Estimated by a model fitted to DFT

## Al-ended 211 MAX-type V2AlC(0001)/Mo(110) interface
ML-estimated r²SCAN+rVV10 results
remark: this method has passed no lab check, and failed one on pairs that react
interfacial cleavage energy: 4.54 J m-2

## Sr2Ru3O10(10-1)/CaHI(001) interface
ML-estimated r²SCAN+rVV10 results
remark: this method failed a lab check: work of separation
work of separation (WoS): 0.44 J m-2

## V5Si3(101)/LaZn(111) interface
ML-estimated r²SCAN+rVV10 results
work of separation (WoS): 2.87 J m-2

## X2 oxyorthosilicate-type Y2SiO5(001)/AgMg(110) interface
ML-estimated r²SCAN+rVV10 results
remark: this method failed a lab check: a work of adhesion's change between two substrates
interfacial cleavage energy: 0.94 J m-2

## MoP2(010)/ZrS(001) interface
ML-estimated r²SCAN+rVV10 results
work of separation (WoS): 1 J m-2

## Zr3GeO8(001)/ScTaO4(010) interface
ML-estimated r²SCAN+rVV10 results
work of separation (WoS): 2.44 J m-2

## Immm Nb3B4(001) on P21/m TiS3(10-1)
ML-estimated r²SCAN+rVV10 results
remark: this method failed a lab check: work of separation
work of separation (WoS): 3.77 J m-2

## monoclinic tungsten trioxide-type WO3(−101)/La(001) interface
ML-estimated r²SCAN+rVV10 results
remark: this method failed a lab check: a work of adhesion's change between two substrates
interfacial cleavage energy: 2.16 J m-2

## Pd7Se2(001)/Pd2B(101) interface
ML-estimated r²SCAN+rVV10 results
work of separation (WoS): 3.05 J m-2

## TiO(201)/TlBr(110) interface
ML-estimated r²SCAN+rVV10 results
remark: this method failed a lab check: work of separation
work of separation (WoS): 0.9 J m-2

## NbRh3(100)/PtSb(10-10) interface
ML-estimated r²SCAN+rVV10 results
work of separation (WoS): 2.91 J m-2

## PrOI(001)/AlGaN2(010) [wurtzite (10-10)] interface
ML-estimated r²SCAN+rVV10 results
work of separation (WoS): 0.29 J m-2

## P6/mmm TiB2(10-12) on Cmcm TiSi2(010)
ML-estimated r²SCAN+rVV10 results
work of separation (WoS): 3.6 J m-2

## Im-3m W(110) on R-3m TlBiS2(0001)
ML-estimated r²SCAN+rVV10 results
remark: this method failed a lab check: work of separation
work of separation (WoS): 0.74 J m-2

## Im-3m Li(110) on P6/mmm ZrB2(10-11)
ML-estimated r²SCAN+rVV10 results
work of separation (WoS): 2.13 J m-2

## Al(111)/VRh3(100) interface
ML-estimated r²SCAN+rVV10 results
work of separation (WoS): 4.94 J m-2

## Zr3Te(110)/NbB2(10-11) interface
ML-estimated r²SCAN+rVV10 results
work of separation (WoS): 4.14 J m-2

## TiAlN2(001) [rock salt (100)]/CdCN2(01-12) interface
ML-estimated r²SCAN+rVV10 results
remark: this method failed a lab check: work of separation
work of separation (WoS): 1.43 J m-2

## scheelite-type LiYF4(101)/Pb(001) interface
ML-estimated r²SCAN+rVV10 results
remark: this method failed a lab check: a work of adhesion's change between two substrates
interfacial cleavage energy: 0.26 J m-2

## TiB2(0001)/Cu(100) interface
ML-estimated r²SCAN+rVV10 results
work of separation (WoS): 4.58 J m-2

## SrNbO3(010)/WSi2(001) interface
ML-estimated r²SCAN+rVV10 results
work of separation (WoS): 2.07 J m-2

## GaGeTe(0001)/SiGe(110) interface
ML-estimated r²SCAN+rVV10 results
work of separation (WoS): 0.3 J m-2

## Pmn21 Cu2ZnSiS4(010) on Pnma CuSbS2(001)
ML-estimated r²SCAN+rVV10 results
work of separation (WoS): 0.82 J m-2

## K2PtCl4(001)/Ca2Sn(100) interface
ML-estimated r²SCAN+rVV10 results
work of separation (WoS): 1.22 J m-2